compound & symmetry & system & method & remark & result \\
\hline
cubic KMgF$_{3}$ (110)/cubic PbSe (111) heterostructure, lattice match 2 & - & - & ML-r2SCAN+rVV10 with HSE06 band edges & - & valence offset (film less substrate) -6.40 eV \\
Sn$_{4}$RuMg & #140 & neutral Vac$_\text{Ru}$, Ru-rich conditions & ML-r2SCAN meta-GGA & - & defect formation energy 2.31 eV \\
In$_{4}$ScLiS$_{8}$ & #160 & at a temperature of 300 K & ML-r2SCAN+rVV10 & - & isotopically pure lattice thermal conductivity 3.7 W/(m K) \\
GaBeCuSe$_{3}$ & #8 & H$_\text{i}$, at the defect's most favorable μ limit & ML-r2SCAN with HSE06 band edges & further charges may be stable & formation energy with Fermi level in mid gap 1.78 eV \\